Estimates, from a fitted model

Columns: ML-estimated shear modulus [GPa]; ML-estimated highest zone-centre phonon frequency [wavenumbers]; ML-estimated volume per atom [Å³/atom]; ML-estimated temperature of fusion [kelvins]
Sb$_{0.1}$P$_{0.9}$ = 23.9 482 20.6 902
Zn2Sn = 25.6 158 20.9 602
Sc$_{2}$Zr$_{2}$O$_{7}$ = 98 808 11.97 2439
ZrN0.16B1.84 = 209 863 10.26 3121
Nb$_{0.1913}$Ta$_{0.5737}$B$_{2}$ = 217 881 8.90 3073
BaNi = 11.7 212 28.6 1007
Na4Zn3Br4Cl6 = 7.5 322 26.4 592
La3Fe2 = 12.7 194 26.8 910
Zn0.74Fe0.18Mg0.0792Co0.0008Al1.99O4 = 103 804 9.57 2018
Pr$_{6}$C$_{4}$S$_{5}$O$_{10}$ = 36.7 1388 16.16 1513
SrK$_{3}$Cl$_{3}$Br$_{2}$ = 9.6 202 32.6 952
Zr$_{0.94}$Tb$_{0.06}$O$_{1.971}$ (P4$_{2}$/nmc, no. 137) = 80 695 11.41 2469
Y$_{0.97}$Ca$_{0.03}$CrO$_{3}$ = 107 704 10.91 2662
W$_{0.95}$Ta$_{0.05}$ = 159 246 15.87 3500
Gd2CaAl2O7 = 109 745 11.07 2125
SnNbF$_{7}$ = 17.8 691 14.13 585
SrBa$_{2}$Sb$_{2}$ = 14.2 128 42.5 1491
Nb$_{3}$AlN$_{2}$ = 115 590 12.84 2178
B$_{0.7}$Xe$_{0.3}$ = 46.5 1100 14.97 1522
KCaSb = 14.1 204 36.6 1331
SrNi$_{2}$Sb$_{2}$ = 27.2 209 20.9 1431
NbAs3 = 83 302 18.31 1510
CrRhIr = 165 240 13.47 2029
Nb0.612Ta0.153B2 = 213 874 8.96 3025